Estimates, from a fitted model

ML-estimated lattice part of the thermal conductivity [W/(m K)]
NiSe$_{3}$, 4.18
AlCdAgS3, 1.42
Zn$_{0.9535}$Hg$_{0.0465}$Te, 5.7
Ge$_{0.396}$Fe$_{0.594}$Ti$_{0.02}$S, 4.16
NbAl0.8C0.2Ru2, 7.3
DyTeI, 1.56
Na$_{2}$SnAg, 0.95
CeCo2Sb, 4.35
LiSiIr, 6.8
Cs$_{3}$BAs$_{2}$, 0.57
BGaSe$_{2}$, 11.0
monoclinic Y$_{5}$Al$_{2}$ (C2/c), 2.90
trigonal OPtSe (P$\bar{3}$m1), 21.0
CaGa$_{2}$P$_{2}$, 7.4
ZrNiBi, 4.40
K$_{4}$GaAg$_{2}$Sb$_{3}$, 0.57
NdSnV, 5.3
Li$_{2}$AsAu, 1.64
Nb$_{0.85}$Co$_{0.9}$Ir$_{0.1}$Sb, 3.66
LuAlAu, 4.81
Gd$_{2}$RuSe$_{5}$, 1.74
RuSi0.98Pb0.02 (P213), 9.7
ZrMnO3, 4.63
CuPdSb$_{6}$, 1.63
NbGaRu$_{2}$, 6.4
tetragonal In$_{0.49}$Ga$_{0.51}$CuTe$_{2}$ (I$\bar{4}$2d), 4.43
Eu3Si2Ag3Ge5, 1.83
V$_{0.008}$Nb$_{0.792}$FeGe, 6.2
Fe0.9Co0.1As2, 11.7
Bi$_{2}$TeBr, 0.76
NdCuGe2, 3.06
Cu$_{0.635}$Ga$_{0.61}$Ge$_{0.38}$S$_{1.8}$As$_{0.2}$, 4.75